Compound; Space group; Case; Theory; Remark; Formation energy with Fermi level in mid gap [eV]
Ba2ZnGe2S7; P-421m; vacancy on the Ge sublattice, in the growth regime where the defect forms most readily; ML-r²SCAN+rVV10 with HSE06 band edges; further charges may be stable; 1.81
In2TiO5; Pnma; substitutional N impurity at the O site, in the growth regime where the defect forms most readily; ML-r²SCAN with HSE06 band edges; further charges may be stable; 2.61